# A fitted model's guesses

copper hydrogen phosphate (space group R3̄)
functional: ML-HSE06 hybrid DFT
linear birefringence: 0.026